| formula | symmetry | case | functional | ionization potential [eV] |
|---|---|---|---|---|
| Hg₆InSb₄I₃ | I4̄m2 | (001) slab | ML-r2SCAN+rVV10 | 5.3 |
| PdZr7O16 | P42/nmc | (001) surface | ML-r²SCAN | 7.2 |